Recall: the ML-estimated thermal conductivity of Y3Al5S12 is 0.56 W m⁻¹ K⁻¹.
Recall: the ML-estimated Debye temperature Θ_D of ErAsO$_{4}$ is 435 K.